Crystal & Space group & System & Method & Result \\
\hline
tetragonal MoNiAu$_{2}$ & #99 & (001) surface plane & ML-BEEF-vdW, on RPBE's structures & O adsorption energy (BEEF-vdW) 2.4 eV \\
rhombohedral RhBi$_{6}$ & #166 & (10-17) surface plane & ML-r²SCAN & adsorption energy E$_{ads}$ of F at the r2SCAN level -0.4 eV \\